These calculated values have been blurred a little, so none is exact

wurtzite ZnO, interstitial tantalum diffusion, triply positive / approximate r²SCAN (remark: In r2SCAN a form with the displaced host atom further from the guest, or the host further rearranged, lies up to 0.6 eV below the lowest compact form; In r2SCAN, at the highest saddle, a mostly filled level lies 0.18 eV above the host's conduction edge, so with that method's gap the defect may not hold this charge there) / E_m in the (0 0 1) plane: 1.53 eV
3C-SiC, interstitial fluorine diffusion, singly negative / approximate HSE06 (remark: At the lowest form or the saddle a carrier is only weakly bound, and spreads over much of the supercell; At the highest saddle the closed shell isn't the lowest electronic state) / ΔE_m for 3D migration: 2.91 eV